| Formula | Space group | Method | Electron effective mass [m_e] |
|---|---|---|---|
| ZrAs2O7 | Pa-3 | ML-r²SCAN | 0.69 |
| LaYGa2O6 | C2 | ML-r²SCAN | 0.44 |
| KFeAsF6 | C2 | ML-r2SCAN+U | 2.15 |
| Nd2Pt2O7 | Fd-3m | ML-r2SCAN+rVV10 | 1.00 |
| ZrVO4Cl | Ibca | ML-r²SCAN | 1.67 |
| SrY2F8 | C2 | ML-r²SCAN | 1.00 |
| HgRuBr6 | C2/m | ML-r2SCAN+rVV10 | 6.0 |
| C8H20NiO4P2Co4 | P21/c | ML-r2SCAN+rVV10 | 10.9 |
| Ba4FeAl2S6F4 | Pnma | ML-r²SCAN | 22.3 |
| LiPr2SbO6 | P21/c | ML-r²SCAN | 0.99 |
| TlNa2BSe3 | Pmmn | ML-r2SCAN+rVV10 | 0.71 |
| BaNd2PdO5 | P4/mbm | ML-r²SCAN | 3.8 |
| C14H18ClV3O4 | P-1 | ML-r2SCAN+rVV10 | 22.4 |
| TlSb2S4Cl | C2/m | ML-r2SCAN+rVV10 | 0.42 |
| Lu2PbO5 | P21/c | ML-r²SCAN | 0.49 |
| CaMoO4 | I41/amd | ML-r²SCAN | 1.30 |